Ca2PtSnO6 [No. 14], I incorporated on the O sublattice (I_O)
functional: ML-r2SCAN with HSE06 band edges
remark: further charges may be stable
ε(0/+1) − Ev: 2.16 eV

YSc2GeAuS7 [No. 173], T/K = 300
functional: ML-r2SCAN+rVV10
phonon thermal conductivity of the isotopically pure crystal: 1.25 W/(m K)

BaHf2CuAs4 [No. 63]
functional: ML-r²SCAN
resistivity ρ at 300 K: 65 μΩ cm

CsSnTe3 [P-1], at 300 K
functional: ML-r2SCAN+rVV10
phonon thermal conductivity of the isotopically pure crystal: 0.38 W/(m K)

amorphous In79Si21 oxide
functional: ML-r2SCAN+rVV10
remark: a learned potential made the glass
tensile modulus: 98 GPa

PdSn3 contact to GaAs(100)
functional: ML-r²SCAN
interface energy: 0.66 J/m²

CoAl(110) on top of FeSi-type CoSi(110)
functional: ML-r2SCAN+rVV10
remark: this method failed a lab check
separation work: 3.47 J/m²

ScPSe3S [No. 2], Mg incorporated on the Sc sublattice (Mg_Sc)
functional: ML-r2SCAN+rVV10 with HSE06 band edges
remark: further charges may be stable
ε(0/+1) − Ev: 0.40 eV

AlHfF7 [P21/c]
functional: ML-r²SCAN
high-frequency dielectric constant ε∞ (r2SCAN): 2.22

Mg(0001) on top of Co2Si-type Ni2Si(210)
functional: ML-r2SCAN+rVV10
remark: this method failed a lab check
separation work: 2.41 J/m²

junction between La0.5Bi0.5Ga0.5In0.5O3 and YAlxGa1−xO3 (x = 0.75) on BaSn0.25Ti0.75O3(001)
functional: an ML model of a dielectric-dependent hybrid+SOC
remark: this method failed a lab check
VBM of the first layer relative to the second layer: 0.77 eV

junction between InP and AlAs1−xSbx (x = 0.4375) on InP(001)
functional: ML-HSE06+SOC
remark: this method failed a lab check
VBM of the first layer relative to the second layer: -0.40 eV

Sr3LaMn2O8 [No. 38]
functional: ML-r2SCAN+U
predicted energy band gap: 0.00 eV

La2Ca2Pt3 [No. 166]
functional: ML-r²SCAN
shear modulus G: 22.8 GPa

K6Rb4Te6Se5S9 [No. 2]
functional: ML-r2SCAN+rVV10
average electron effective mass: 0.64 m_e

Ce2Zr4Te2SeN6 [P1]
functional: ML-r²SCAN
effective hole mass: 0.72 m_e

a-Ca0.9Al0.1O1.05 in contact with 4H-SiC
functional: ML-r2SCAN with hybrid band edges
remark: a learned potential made the glass; this method failed a lab check
CBO (barrier for electrons): -0.38 eV

Ca3VInB2O10 [No. 11]
functional: ML-r²SCAN
remark: without LO-TO splitting
highest optical phonon frequency at Γ: 1286 cm-1

amorphous Ta75Ga13S12 oxide
functional: ML-r2SCAN+rVV10
remark: a learned potential made the glass
tensile modulus: 81 GPa

BiTiNbO6 [P1]
functional: ML-PBEsol+U
remark: without LO-TO splitting
highest optical phonon frequency at Γ: 845 cm-1

In3GaO6 [Ia-3], Cl on O's site
functional: ML-r2SCAN with HSE06 band edges
remark: further charges may be stable
ε(0/+1) − Ev: 2.72 eV

Cs2Y2Ti3O10 [No. 15], T/K = 300
functional: ML-r2SCAN+U
phonon thermal conductivity of the isotopically pure crystal: 3.3 W/(m K)

H4Al2O4 [No. 14]
functional: ML-r2SCAN+rVV10
average electron effective mass: 0.74 m_e

non-crystalline 67.5HfO2–32.5La2O3 (mol%)
functional: ML-r2SCAN with HSE06's shift
remark: a learned potential made the glass; this method failed a lab check
predicted Tauc optical gap: 5.40 eV